Output of a DFT surrogate for materials that may not exist

Na2SrF6 (P42/mnm) by ML-DFT (r2SCAN) → r2SCAN gap without the coupling 1.9 eV